Rough figures, taken from calculations and perturbed at random.

Method: approximate HSE06 + SOC; property: barrier height for electrons going from In0.3125Ga0.6875P to In0.0625Ga0.9375As0.4375P0.5625; structure: In0.3125Ga0.6875P/In0.0625Ga0.9375As0.4375P0.5625 on GaAs(001); value: -0.23 eV.
For the germanium/GaPSb (37.5% Sb) heterojunction grown on Ge(110) (remark: this method failed a lab check: barrier for electrons), the barrier height for electrons going from Ge to GaP0.625Sb0.375 at the approximate HSE06 + SOC level of theory is about 0.06 eV.
Next is the MgSSe (12.5% Se)/AlGaAs (25% Al) heterojunction grown on Al0.25Ga0.75As(110) (remark: this method failed a lab check: barrier for electrons), where approximate HSE06 + SOC puts the barrier height for electrons going from MgS0.875Se0.125 to Al0.25Ga0.75As at about -0.07 eV.
Approximate HSE06 + SOC barrier height for electrons going from MgS0.125Se0.875 to In0.875Al0.125P for the MgSSe (87.5% Se)/InAlP (87.5% In) heterojunction grown on In0.875Al0.125P(110) (remark: this method failed a lab check: barrier for electrons): -0.53 eV.
Next is the AlAsSb (56.25% Sb)/InGaAs (56.25% In) heterojunction grown on In0.6875Ga0.3125As(001), where approximate HSE06 + SOC puts the barrier height for electrons going from AlAs0.4375Sb0.5625 to In0.5625Ga0.4375As at about -0.63 eV.
With the approximate dielectric-dependent hybrid + SOC functional, the barrier height for electrons going from PbHf0.5Sn0.5O3 to Sr0.5Pb0.5ZrO3 for PbHf0.5Sn0.5O3/Sr0.5Pb0.5ZrO3 on PbHf0.5Sn0.5O3(001) (remark: this method failed a lab check: barrier for electrons) works out to about 1.2 eV.
Estimated barrier height for electrons going from SrZrO3 to La0.5Bi0.5InO3 for the strontium zirconate/La0.5Bi0.5InO3 heterojunction grown on KTaO3(001) (remark: this method failed a lab check: barrier for electrons) (approximate dielectric-dependent hybrid + SOC): -0.61 eV.
